| Compound | Symmetry | Theory | Average hole effective mass (HSE06) [m₀] |
|---|---|---|---|
| triclinic Li3 Pb2 S6 U1 | P-1, triclinic | ML-HSE06 with spin-orbit coupling where it matters, averaged at 300 K, over all directions | 1.3 |